Within ML-r2SCAN meta-GGA, a HfRh contact to boron arsenide (001) is found to have an interface energy of 0.48 J/m². potassium zinc fluoride (100) deposited on gadolinium oxide (110) was studied in ML-r2SCAN+rVV10 (remark: this method failed a lab check), where its work of separation equals 1.86 J/m².